Surrogate-model predictions

Crystal & Theory & Work of separation W_sep [J m⁻²] \\
\hline
Fm-3m sodium iodide (100)/Fm-3m magnesium oxide (100) interface & estimated r²SCAN+rVV10 & 0.2 \\
Pm-3m PrMg(110)/Fm-3m titanium carbide (100) interface & estimated r²SCAN+rVV10 & 2.2 \\